Surrogate-model predictions

crystal; space group; system; theory; result
zinc-blende ZnTe; -; interstitial Si atoms with charge 0; ML-HSE06; migration barrier 0.55 eV
C; Fd-3m; Br on C moving with a neighbouring V_C in charge state -1, diamond-cubic; ML-HSE06; migration enthalpy 9.12 eV
AlAs; F-43m; interstitially diffusing Ge in charge state -2, zinc-blende; ML-estimated r2SCAN; migration barrier 1.07 eV
BN; F-43m; interstitially diffusing Co in charge state +1, zinc-blende; ML-estimated HSE06; diffusion barrier 1.25 eV
zinc-blende ZnSe; -; substitutional C on the Se sublattice diffusing with a Se vacancy [0]; estimated r2SCAN; migration enthalpy 1.96 eV
InGaAs2; P-4m2; Al on interstitial sites carrying total charge +1, ordered zinc-blende; estimated r2SCAN; activation energy for migration 0.97 eV
Sc2O3; Ia-3; interstitial arsenic diffusion, bixbyite, charge -1; ML-predicted r2SCAN; activation energy for migration 1.17 eV
In2O3; -; Cl_O with a neighbouring V_O with charge +1, bixbyite; ML-estimated HSE06; kinetic barrier to long-range diffusion 2.62 eV